FrLuSe2 [R-3m, no. 166], (01-12) facet
functional: ML-r²SCAN+rVV10
E_vac − E_VBM: 4.43 eV

LaC2IO6 [C2/c], (10-1) surface
functional: ML-DFT-r2SCAN
E_vac − E_VBM: 6.81 eV

InN5SiZr2 [P21/c, no. 14], (100) facet
functional: ML-DFT-r2SCAN
E_vac − E_VBM: 5.30 eV

FeO8W2Y [C2/m, no. 12], (20-1) facet
functional: ML-r²SCAN+U+rVV10
E_vac − E_VBM: 4.96 eV

MgO16Zn15 [Cm, no. 8], (001) facet
functional: ML-DFT-r2SCAN
E_vac − E_VBM: 6.04 eV

K2SiSn4 [Pnma, no. 62], (101) facet
functional: ML-DFT-r2SCAN
E_vac − E_VBM: 3.21 eV

Ac2LaRb3S6 [C2/m, no. 12], (001) facet
functional: ML-r²SCAN+rVV10
E_vac − E_VBM: 2.68 eV

CeMnNaO6W [R3m, no. 160], (11-20) facet
functional: ML-r²SCAN+U
E_vac − E_VBM: 4.60 eV

B2Hf12Hg3Se29 [R3, no. 146], (2-1-13) facet
functional: ML-r²SCAN+rVV10
E_vac − E_VBM: 5.59 eV

Ag2SnTe2Se [Cmc21], (110) surface
functional: ML-r²SCAN+rVV10
E_vac − E_VBM: 5.31 eV

Li2CdP4O12 [Pnma], (100) surface
functional: ML-DFT-r2SCAN
E_vac − E_VBM: 7.46 eV

Ba2GeO2S2 [P21/m, no. 11], (10-1) facet
functional: ML-r²SCAN+rVV10
E_vac − E_VBM: 4.52 eV